Estimated by a model fitted to DFT

Calculations on vacancy-mediated phosphorus diffusion in ZnSe (space group F-43m) (zinc-blende, on Zn's site, paired with a vacancy of Zn, charge +1) with estimated r2SCAN yield a migration enthalpy of 2.34 eV. With estimated r2SCAN, we obtain for interstitial S diffusion in BeO (space group P63mc) (wurtzite, charge -2) a migration barrier of 2.42 eV. Calculations on Se migration by the vacancy mechanism in ZnO (space group P63mc) (wurtzite, on O's site, paired with a vacancy of O, charge 0) with ML-predicted r2SCAN yield a diffusion barrier of 2.67 eV. With ML-r2SCAN, we obtain for interstitially diffusing Se, q = -2 in zinc-blende GaSb a migration barrier of 1.22 eV. Calculations on fluorine migration by the vacancy mechanism in GaAs (space group F-43m) (zinc-blende, on As's site, paired with a vacancy of As, charge -1) with ML-estimated r2SCAN yield a long-range migration barrier of 2.55 eV. Calculations on vacancy-mediated arsenic diffusion in La2O3 (space group P-3m1) (hexagonal, on O's site, paired with a vacancy of O, charge +1) with ML-predicted r2SCAN yield a kinetic barrier to long-range diffusion of 1.93 eV. With estimated r2SCAN, we obtain for Ru atom at an interstitial site in the +1 charge state in WSe2 (space group P63/mmc) (bulk 2H) a migration energy of 1.35 eV. With ML-predicted r2SCAN, we obtain for the +1 state of Pd_i in CaF2 (space group Fm-3m) (fluorite-type) a migration energy of 1.5 eV. With surrogate r2SCAN, we obtain for Hf in interstitial configuration [+4] in orthorhombic Si2N2O a diffusion barrier of 1.45 eV. With ML-predicted r2SCAN, we obtain for Pd on interstitial sites [+2] in rhombohedral YOF an activation energy for migration of 1.92 eV. With estimated r2SCAN, we obtain for B on interstitial sites in the 0 charge state in SiO2 (α-quartz) a diffusion barrier of 2.14 eV. Calculations on the +3 state of the Sc interstitial in tetragonal SrTiO3 with ML-predicted r2SCAN yield an energy barrier for diffusion (excluding formation) of 1.61 eV.